Estimated by a model fitted to DFT

Task: estimate the ML-estimated DFT-HSE06 result for the complex formed by hafnium replacing zinc and tin replacing zinc (HfZn–SnZn) in wurtzite ZnO (P6_3mc, #186).
Answer: E_bind for Fermi energy at mid-gap (isolated defects minus complex) -1.64 eV

Task: estimate the ML-estimated DFT-HSE06 result for the complex formed by aluminum replacing indium and beryllium replacing indium (AlIn–BeIn) in c-In2O3.
Answer: E_bind for (Al_In-Be_In)[+] from Al_In[0] + Be_In[+] (isolated defects minus complex) 0.29 eV

Q: What does ML-estimated DFT-HSE06 give for Ga on Si's site next to P on O's site in α-quartz SiO2 (P3221) (remark: shallow levels aren't counted)?
A: The (4+/2+) CTL above the VBM is 0.94 eV.

Q: What does ML-predicted DFT-HSE06 give for the complex formed by the nitrogen interstitial and the vanadium interstitial in monoclinic HfO2?
A: The E_bind for (N_i-vanadium_i)[2+] from N_i[0] + vanadium_i[2+] (isolated defects minus complex) is 1.63 eV.

Task: estimate the ML-estimated DFT-HSE06 result for the complex formed by chlorine replacing carbon and phosphorus replacing silicon (ClC–PSi) in zinc-blende SiC.
Answer: E_bind for neutral pair from neutral constituents (isolated defects minus complex) 0.87 eV

Q: What does ML-DFT-HSE06 give for the complex formed by hafnium replacing magnesium and the carbon interstitial (Hf_Mg–C_i) in B1 MgO (remark: shallow levels aren't counted)?
A: The (+/0) CTL above the VBM is 4.34 eV.

Task: estimate the ML-predicted DFT-HSE06 result for Fe on Al's site next to Sc on Al's site in wurtzite AlN (P63mc).
Answer: E_bind for (Fe_Al-Sc_Al)[0] from Fe_Al[0] + Sc_Al[0] (isolated defects minus complex) 0.05 eV

Q: What does ML-estimated DFT-HSE06 give for the complex formed by lanthanum replacing germanium and titanium replacing germanium (LaGe–TiGe) in argutite (GeO2)?
A: The E_bind for (La_Ge-Ti_Ge)[−] from La_Ge[−] + Ti_Ge[0] (isolated defects minus complex) is 0.16 eV.

Task: estimate the surrogate DFT-HSE06 result for the complex formed by titanium replacing gallium and titanium replacing gallium (TiGa–TiGa) in β-Ga2O3 (C2/m, #12).
Answer: E_bind for neutral pair from neutral constituents (isolated defects minus complex) 0 eV

Q: What does surrogate DFT-HSE06 give for the complex formed by titanium replacing silicon and the carbon interstitial (Ti_Si–C_i) in β-Si3N4 (remark: shallow levels aren't counted)?
A: The (2−/3−) CTL above the VBM is 5.27 eV.

Q: What does ML-predicted DFT-HSE06 give for K on Ga's site next to Zn on Ga's site in wurtzite GaN (P63mc)?
A: The E_bind for (K_Ga-Zn_Ga)[2−] from K_Ga[−] + Zn_Ga[−] (isolated defects minus complex) is 0.03 eV.

Task: estimate the surrogate DFT-r2SCAN result for Be_i migration in bulk 2H-WS2 (P6_3/mmc, #194) (charge state +2).
Answer: migration barrier 0.63 eV

Task: estimate the ML-predicted DFT-HSE06 result for the complex formed by the cobalt interstitial and the hydrogen interstitial (Co_i–H_i) in InGaZnO4 (P2/m, #10) (chemically ordered alloy).
Answer: E_bind for neutral pair from neutral constituents (isolated defects minus complex) -0.13 eV

Task: estimate the ML-estimated DFT-HSE06 result for the complex formed by tin replacing aluminum and the cobalt interstitial (Sn_Al–Co_i) in sapphire (Al2O3) (remark: shallow levels aren't counted).
Answer: (4+/3+) CTL above the VBM 0.44 eV

Task: estimate the ML-DFT-HSE06 result for the complex formed by nitrogen replacing oxygen and sodium replacing zirconium (NO–NaZr) in ordered Hf0.5Zr0.5O2 (Pc, #7) (chemically ordered alloy) (remark: shallow levels aren't counted).
Answer: (4+/2+) CTL above the VBM 1.23 eV

Task: estimate the ML-predicted DFT-HSE06 result for the complex formed by boron replacing yttrium and tantalum replacing yttrium (BY–TaY) in C-type Y2O3.
Answer: E_bind for neutral pair from neutral constituents (isolated defects minus complex) 0.92 eV

Q: What does estimated DFT-HSE06 give for the complex formed by fluorine replacing oxygen and molybdenum replacing hafnium (FO–MoHf) in HfSiO4 (I4_1/amd, #141) (remark: shallow levels aren't counted)?
A: The (2+/+) CTL above the VBM is 2.75 eV.

Task: estimate the surrogate DFT-HSE06 result for the complex formed by antimony at a substitutional site and the chromium interstitial (Sb_Si–Cr_i) in diamond cubic Si.
Answer: E_bind for (Sb_Si-Cr_i)[+] from Sb_Si[+] + Cr_i[0] (isolated defects minus complex) 0.08 eV

Task: estimate the ML-DFT-HSE06 result for Nb on Ca's site next to a vacancy of Ca in CaF2 (Fm-3m) (remark: shallow levels aren't counted).
Answer: (2−/3−) CTL above the VBM 9.28 eV

Q: What does ML-estimated DFT-HSE06 give for the complex formed by the hydrogen interstitial and the lithium interstitial (H_i–Li_i) in zinc-blende ZnS (remark: shallow levels aren't counted)?
A: The (2+/0) CTL above the VBM is 1.53 eV.

Task: estimate the estimated DFT-r2SCAN result for Ga_i migration in rhombohedral LaAlO3 (R-3c, #167) (charge state +3).
Answer: migration barrier 0.9 eV

Task: estimate the ML-estimated DFT-HSE06 result for the complex formed by carbon replacing zirconium and copper replacing zirconium (CZr–CuZr) in baddeleyite (ZrO2).
Answer: E_bind for neutral pair from neutral constituents (isolated defects minus complex) 1.34 eV

Task: estimate the ML-estimated DFT-HSE06 result for the complex formed by silicon replacing titanium and a vacant titanium site (SiTi–VTi) in anatase TiO2 (I4_1/amd, #141) (remark: shallow levels aren't counted).
Answer: (0/4−) CTL above the VBM 1.87 eV

Task: estimate the estimated DFT-HSE06 result for the complex formed by tellurium replacing oxygen and the nitrogen interstitial (Te_O–N_i) in tetragonal SrTiO3.
Answer: E_bind for (Te_O-N_i)[3+] from Te_O[2+] + N_i[+] (isolated defects minus complex) 0.39 eV

Task: estimate the ML-predicted DFT-r2SCAN result for Sn_i migration in zircon-type ZrSiO4 (I4_1/amd, #141) (charge state 0).
Answer: migration barrier 0.42 eV

Q: What does surrogate DFT-HSE06 give for the complex formed by chlorine replacing arsenic and indium replacing gallium (ClAs–InGa) in zinc-blende GaAs (F-43m, #216)?
A: The E_bind for (Cl_As-In_Ga)[0] from Cl_As[0] + In_Ga[0] (isolated defects minus complex) is 0.42 eV.

Task: estimate the ML-predicted DFT-HSE06 result for the complex formed by arsenic replacing germanium and oxygen replacing germanium (AsGe–OGe) in zinc-blende Si0.5Ge0.5 (chemically ordered alloy) (remark: shallow levels aren't counted).
Answer: (+/−) CTL below the CBM 0.33 eV

Task: estimate the estimated DFT-HSE06 result for the complex formed by zinc at a substitutional site and the lithium interstitial (Zn_Ge–Li_i) in diamond-cubic Ge (Fd-3m, #227).
Answer: E_bind for Fermi energy at mid-gap (isolated defects minus complex) 0.71 eV

Q: What does estimated DFT-HSE06 give for the complex formed by boron on the nitrogen site and the nickel interstitial (B_N–Ni_i) in hexagonal BN (remark: shallow levels aren't counted)?
A: The (0/−) CTL above the VBM is 4.03 eV.

Q: What does ML-predicted DFT-HSE06 give for Hf on Be's site next to a vacancy of O in wurtzite BeO (P63mc) (remark: shallow levels aren't counted)?
A: The (+/0) CTL above the VBM is 6.16 eV.

Task: estimate the ML-predicted DFT-HSE06 result for Sr_i migration in zinc-blende ZnSe (F-43m, #216) (charge state +2).
Answer: migration barrier 1.19 eV